# Neural-network predictions for possibly hypothetical materials (not calculations)

According to ML-r2SCAN, SrBa3F8 (I4/mmm, no. 139) has a birefringence magnitude of 0.000.